Estimated by a model fitted to DFT

* CuSbS2(001)/OsP2(101): surrogate r2SCAN+rVV10 ideal work of separation 1.2 J m-2
* SiSe2(100)/AlNbO4(001): surrogate r2SCAN+rVV10 ideal work of separation 0.2 J m-2
* WO3(001)/Ag2BaS2(0001): surrogate r2SCAN+rVV10 ideal work of separation 0.3 J m-2
* Fd-3m YIr2(111) on Pmmn Cu3Ge(100): surrogate r2SCAN+rVV10 ideal work of separation 3.3 J m-2
* Ag(110)/Cr2AlC(0001): surrogate r2SCAN+rVV10 ideal work of separation 2.7 J m-2
* Fm-3m Ag(111) on P-62m SrP(10-10): surrogate r2SCAN+rVV10 (remark: this method failed a lab check: work of separation) ideal work of separation 1.3 J m-2
* Ca(111) coating on BeO(11−20): surrogate r2SCAN+rVV10 (remark: this method failed a lab check: a work of adhesion's change between two substrates) ideal work of separation 0.6 J m-2
* AlP(100)/Si(100): surrogate r2SCAN+rVV10 ideal work of separation 2.2 J m-2
* P-6m2 ZrTe(10-10) on Cc Ga2Se3(010): surrogate r2SCAN+rVV10 (remark: this method failed a lab check: work of separation) ideal work of separation 0.3 J m-2
* cubic LaAlO3(110)/CdP2(110): surrogate r2SCAN+rVV10 ideal work of separation 0.7 J m-2
* ScTe(10-10)/Ta(110): surrogate r2SCAN+rVV10 ideal work of separation 1.5 J m-2
* CoSi(111)/Cu2O(111): surrogate r2SCAN+rVV10 (remark: this method failed a lab check: work of separation) ideal work of separation 2.2 J m-2
* Be(0001) coating on HfSi2(111): surrogate r2SCAN+rVV10 (remark: this method has passed no lab check, and failed one on pairs that react) ideal work of separation 2.2 J m-2
* Pd(100)/LaRh2(100): surrogate r2SCAN+rVV10 ideal work of separation 3.9 J m-2
* Cmcm CaPtO3(110) on I-42m Cu2ZnGeS4(110): surrogate r2SCAN+rVV10 ideal work of separation 1.2 J m-2
* Na2Se(111)/Li3Sb(111): surrogate r2SCAN+rVV10 ideal work of separation 0.7 J m-2